## As1 Li3 in P63/mmc, (10-11) surface, from the bulk band edges
ML-HSE06 results
ionisation energy: 3.2 eV

## Ca2 O3 Rb2 in C2/m, (31-1) surface
ML-r2SCAN results
surface energy per unit area: 0.4 J/m2

## C4H10N16O8 in P-1, (110) surface
ML-r2SCAN+rVV10 results
ionisation energy: 7.0 eV

## Sr-terminated orthorhombic perovskite-structured SrHfO3 (101) covered by Au (111)
ML-r2SCAN+rVV10 with HSE06 band edges results
Schottky barrier height for electrons: 3.6 eV

## C15H12ClN3O5 in P21, (100) surface
ML-r2SCAN+rVV10 results
ionisation energy: 5.6 eV

## Cr3 F10 Mo4 O10 P3 in P21
ML-HSE06 results
predicted electronic band gap: 2.3 eV

## Ba2 Ca3 Rb10 Te10 in R-3m, temperature: 300
ML-r2SCAN+rVV10 results
lattice contribution to the thermal conductivity at room temperature (directional average, single isotope per element, r2SCAN + BTE): 0.8 W/mK

## TiO2-terminated cubic perovskite-structured BaTiO3 (001) covered by Ni (111)
ML-r2SCAN+rVV10 with HSE06 band edges results
Schottky barrier height for electrons: 0.1 eV